Crystal  Symmetry  Case  Functional  Remark  Result
monoclinic Na2TbTcO6  #14  (011) facet  ML-r2SCAN meta-GGA  -  specific surface energy 0.86 J m-2
monoclinic KAs2  #12  As vacancy (Vac_As) diffusion, path: the easiest  ML-r2SCAN on a learned potential's paths  -  migration energy barrier 0.49 eV
hexagonal MgNb2B6  #191  neutral vacant Nb site, Nb-rich regime  ML-r2SCAN meta-GGA  -  energy of formation 3.46 eV
Ca2V2Ti3  C2/m  (20-1) surface  ML-r2SCAN meta-GGA  -  work function Φ 2.86 eV
InSi2P  Pmn21  -  ML-r2SCAN meta-GGA  -  ε∞ (r2SCAN) 11.0
monoclinic Cs6Rb2HfSnO8  #7  -  ML-r2SCAN meta-GGA  -  isotope-pure κph at T = 300 K, averaged over directions (BTE, r2SCAN) 0.49 W/(m·K)
tetragonal MoB(001)/tetragonal CaO2(001)  -  -  ML-r2SCAN+rVV10  this method failed a lab check  work of separation 3.53 J m-2
amorphous silicon lanthanum barium potassium oxide (La/(Si+La+Ba+K) = 0.19, Ba/(Si+La+Ba+K) = 0.11, K/(Si+La+Ba+K) = 0.04)  -  -  ML-r2SCAN meta-GGA  a learned potential made the glass  total dielectric constant (electronic + ionic) 8.9
tetragonal ScMgZnN  #131  -  ML-r2SCAN meta-GGA  -  elastic shear modulus 62 GPa
CsK2TcO4  I-42m  -  ML-r2SCAN meta-GGA  -  electron band mass 2.39 m0
a-GeSiON (22 at.% Ge, 14.7 at.% Si, 43 at.% O and 20.3 at.% N)  -  -  ML-r2SCAN+rVV10  a learned potential made the glass  Young's modulus E 91 GPa
monoclinic Cs2Sr5  #12  -  ML-r2SCAN meta-GGA  -  bulk modulus B0 8.4 GPa
AlSb0.125P0.875/In0.125Ga0.875As0.25P0.75 heterostructure, strained to GaP (001)  -  -  ML-HSE06 with spin–orbit coupling  this method failed a lab check  valence band offset (AlP0.875Sb0.125 relative to In0.125Ga0.875As0.25P0.75) -0.23 eV
amorphous Mg54Ta40Y6 oxynitride with 18% N  -  -  ML-HSE06 hybrid DFT  a learned potential made the glass  estimated Eg including tail states 4.02 eV
tetragonal potassium vanadyl phosphate  #85  H interstitial  ML-HSE06 hybrid DFT  further charges may be stable  (+/0) charge transition level above the VBM 1.86 eV
Cu3Au(111) on BeAl2O4(101) (olivine structure)  -  -  ML-r2SCAN+rVV10  this method failed a lab check  work of separation 1.07 J m-2
tetragonal MgZnS2  #115  Mg-site La  ML-HSE06 hybrid DFT  further charges may be stable  (+/0) charge transition level above the VBM 3.60 eV
orthorhombic Zr3O3N2  #63  -  ML-r2SCAN meta-GGA  -  ion-clamped dielectric constant 5.42
Y4N2S3  C2/m  -  ML-r2SCAN meta-GGA  -  static dielectric constant ε0 13.9
monoclinic TiSb2O6(OH)2  #12  (10-1) facet  ML-r2SCAN meta-GGA  -  specific surface energy 0.68 J m-2
amorphous Se78Al22 oxide  -  -  ML-r2SCAN meta-GGA  a learned potential made the glass  estimated Eg including tail states 3.23 eV
a-YSiSrON (25.8 at.% Y, 11.6 at.% Si, 4.2 at.% Sr, 43.3 at.% O and 15.2 at.% N)  -  -  ML-r2SCAN meta-GGA  a learned potential made the glass  estimated Eg including tail states 3.14 eV
MnGe2Br6  C2/m  -  ML-r2SCAN+U+rVV10  -  bulk modulus B0 19.5 GPa
cubic Ga3AlAs4  #215  H interstitial, growth conditions most conducive to defect formation  ML-r2SCAN with HSE06 band edges  further charges may be stable  defect formation energy at mid-gap 2.18 eV
orthorhombic MgB4(101)/cubic BaSe(100)  -  -  ML-r2SCAN+rVV10  this method failed a lab check  work of separation 0.94 J m-2
NiSi2(111)/monolayer SnO contact  -  -  ML-r2SCAN+rVV10 with HSE06 band edges  this method failed a lab check  barrier height ΦBn 1.65 eV
In0.5Al0.5As0.8125Sb0.1875/Al0.5Ga0.5As0.375Sb0.625 heterostructure, strained to AlAs0.25Sb0.75 (110)  -  -  ML-HSE06 with spin–orbit coupling  this method failed a lab check  valence band offset (In0.5Al0.5As0.8125Sb0.1875 relative to Al0.5Ga0.5As0.375Sb0.625) -0.31 eV
a-Ta0.7Th0.3O2.35 in contact with monolayer MoS2  -  -  ML-r2SCAN with hybrid band edges  a learned potential made the glass; this method failed a lab check  electron injection barrier 1.53 eV
monoclinic Ba8VNb15O48  #6  -  ML-r2SCANh  -  formation enthalpy -3.09 eV per atom
face-centered cubic palladium  -  Al at infinite dilution  ML-r2SCAN meta-GGA  -  E_sol relative to the pure solute element -2.68 eV
MgW on amorphous Al2O3 with 4.5 O/nm² between them  -  -  ML-r2SCAN meta-GGA  a learned potential made the glass; this method failed a lab check  effective work function 3.43 eV
monoclinic K3Be5InO8  #4  (10-1) facet, from the bulk band edges  ML-r2SCAN meta-GGA  -  ionization potential 4.53 eV